Estimates for ideal, clean interfaces

Compound & Theory & Work of separation W_sep [J/m^2] \\
\hline
Si2CN4(100) (Aea2)/LiNbO2(0001) (P6_3/mmc) interface & ML-estimated r2SCAN+rVV10 & 0.76 \\